Learned estimates of DFT results (not simulated directly).

## Ba2Mg3F10 in C2/m, No. 12, temp. 300 K
ML-r²SCAN+U results
lattice thermal conductivity κ_pure of isotopically pure material: 1.63 W/(m·K)

## Cs7KGe8Sb8 in P63mc
ML-r²SCAN+rVV10 results
direction-averaged phonon thermal conductivity of the isotopically pure crystal at 300 K from the Boltzmann transport equation with r2SCAN: 0.311 W/(m·K)

## Ca2GaSbO6 in R-3, No. 148, temperature: 300
ML-r²SCAN results
direction-averaged phonon thermal conductivity of the isotopically pure crystal at 300 K from the Boltzmann transport equation with r2SCAN: 3.9 W/(m·K)

## KY2TaO6 in C2/m, No. 12, temp. 300 K
ML-r²SCAN results
lattice thermal conductivity κ_pure of isotopically pure material: 5.4 W/(m·K)

## Cs2InVCl6 in Fm-3m, No. 225, temp. 300 K
ML-r²SCAN+U+rVV10 results
lattice thermal conductivity κ_pure of isotopically pure material: 0.58 W/(m·K)

## Sr2Nb20SiWO38 in P63mc, No. 186, temp. 300 K
ML-r²SCAN results
lattice thermal conductivity κ_pure of isotopically pure material: 2.44 W/(m·K)

## RbKMgH4 in C2, No. 5, temperature: 300
ML-r²SCAN results
direction-averaged phonon thermal conductivity of the isotopically pure crystal at 300 K from the Boltzmann transport equation with r2SCAN: 2.43 W/(m·K)

## K3SbBa2Ge2O8 in Pca21, No. 29, temperature: 300
ML-r²SCAN+rVV10 results
direction-averaged phonon thermal conductivity of the isotopically pure crystal at 300 K from the Boltzmann transport equation with r2SCAN: 0.93 W/(m·K)

## GaNTe2O2 in P1, No. 1, temp. 300 K
ML-r²SCAN+rVV10 results
lattice thermal conductivity κ_pure of isotopically pure material: 3.3 W/(m·K)

## Sr3MnO5 in P21/m, No. 11, temp. 300 K
ML-r²SCAN+U results
lattice thermal conductivity κ_pure of isotopically pure material: 2.39 W/(m·K)

## Tl2PtS2 in Pbam, No. 55, temp. 300 K
ML-r²SCAN results
lattice thermal conductivity κ_pure of isotopically pure material: 0.96 W/(m·K)

## Ag2SiTe3 in Cmc21, No. 36, temperature: 300
ML-r²SCAN results
direction-averaged phonon thermal conductivity of the isotopically pure crystal at 300 K from the Boltzmann transport equation with r2SCAN: 0.60 W/(m·K)

## K2Se2O7 in P-1, No. 2
ML-r²SCAN results
direction-averaged phonon thermal conductivity of the isotopically pure crystal at 300 K from the Boltzmann transport equation with r2SCAN: 0.70 W/(m·K)

## HgZnSe2 in Ibam, at 300 K
ML-r²SCAN results
lattice thermal conductivity κ_pure of isotopically pure material: 1.00 W/(m·K)

## La2AlN3 in P4/nmm, at 300 K
ML-r²SCAN results
lattice thermal conductivity κ_pure of isotopically pure material: 6.0 W/(m·K)

## Ra4PdTi2O10 in Cmce, No. 64, temp. 300 K
ML-r²SCAN results
lattice thermal conductivity κ_pure of isotopically pure material: 1.76 W/(m·K)

## La2HfO5 in Pnma, No. 62, temp. 300 K
ML-r²SCAN+U results
lattice thermal conductivity κ_pure of isotopically pure material: 4.0 W/(m·K)

## CaDy2PdO5 in P4/mbm, No. 127, temp. 300 K
ML-r²SCAN results
lattice thermal conductivity κ_pure of isotopically pure material: 2.66 W/(m·K)

## KLiAl2O(AsO4)2 in Pnma, No. 62, temp. 300 K
ML-r²SCAN results
lattice thermal conductivity κ_pure of isotopically pure material: 1.71 W/(m·K)

## beta-LiGaO2, temp. 300 K
ML-r²SCAN results
lattice thermal conductivity κ_pure of isotopically pure material: 23.1 W/(m·K)

## Lu6Sc5SiO17N in Cm, No. 8, temp. 300 K
ML-r²SCAN results
lattice thermal conductivity κ_pure of isotopically pure material: 3.8 W/(m·K)

## Co2InAlO6 in P31m, No. 157, temp. 300 K
ML-r²SCAN+U results
lattice thermal conductivity κ_pure of isotopically pure material: 30.5 W/(m·K)

## HgZn2S3 in Cc, No. 9, temperature: 300
ML-r²SCAN+rVV10 results
direction-averaged phonon thermal conductivity of the isotopically pure crystal at 300 K from the Boltzmann transport equation with r2SCAN: 2.04 W/(m·K)

## RaGa2O4 in Ama2, No. 40, temp. 300 K
ML-r²SCAN results
lattice thermal conductivity κ_pure of isotopically pure material: 1.12 W/(m·K)

## Cs3ScIn2Ga3I3O18 in P63mc, No. 186, temperature: 300
ML-r²SCAN results
direction-averaged phonon thermal conductivity of the isotopically pure crystal at 300 K from the Boltzmann transport equation with r2SCAN: 1.62 W/(m·K)

## BaCuCl5 in Immm, No. 71, temp. 300 K
ML-r²SCAN results
lattice thermal conductivity κ_pure of isotopically pure material: 0.77 W/(m·K)

## Cd2SSe in P-4m2
ML-r²SCAN+rVV10 results
direction-averaged phonon thermal conductivity of the isotopically pure crystal at 300 K from the Boltzmann transport equation with r2SCAN: 7.8 W/(m·K)

## YScCo3Bi3O12 in P-1, No. 2, temp. 300 K
ML-r²SCAN+U results
lattice thermal conductivity κ_pure of isotopically pure material: 2.33 W/(m·K)

## Ba3AsP in P21/c, No. 14
ML-r²SCAN results
direction-averaged phonon thermal conductivity of the isotopically pure crystal at 300 K from the Boltzmann transport equation with r2SCAN: 0.77 W/(m·K)

## Sr3Ga2As4 in C2/c
ML-r²SCAN+rVV10 results
direction-averaged phonon thermal conductivity of the isotopically pure crystal at 300 K from the Boltzmann transport equation with r2SCAN: 1.78 W/(m·K)

## ZnBe2Se3 in C2
ML-r²SCAN results
direction-averaged phonon thermal conductivity of the isotopically pure crystal at 300 K from the Boltzmann transport equation with r2SCAN: 20.6 W/(m·K)

## Li6Bi8O22(O2) in P-1, No. 2, temp. 300 K
ML-r²SCAN+rVV10 results
lattice thermal conductivity κ_pure of isotopically pure material: 2.35 W/(m·K)